- CaV4O11 (space group P21/c), at 300 K: ML-r²SCAN lattice contribution to thermal conductivity in the isotopically pure limit 1.65 W/(m K)
- Co3Ag3Se2S4O24 (space group Pmmn): ML-HSE estimated E_gap 3.82 eV